Estimated by a model fitted to DFT

Formula  Space group  Case  Functional  Remark  Result
α-Al2O3  -  nearest-neighbor pair of a Sn atom occupying an Al site and Cl substituting for O  surrogate HSE06  shallow levels aren't counted  0/-2 transition level relative to the CBM (downward) 0.36 eV
C  Fd$\bar{3}$m  As on a lattice site neighboring the vanadium interstitial  ML-HSE06  shallow levels aren't counted  (0/1-) defect level below the bottom of the conduction band 0.13 eV
m-HfO2  -  Hf vacancy directly beside substitutional N on the O site  surrogate HSE06  shallow levels aren't counted  energy of the +3/+1 transition below the conduction band bottom 3.76 eV
diamond cubic Si  Fd-3m  nearest-neighbor pair of a Cu_i interstitial and P replacing a Si atom  ML-HSE06  shallow levels aren't counted  +2/+1 transition level relative to the CBM (downward) 0.61 eV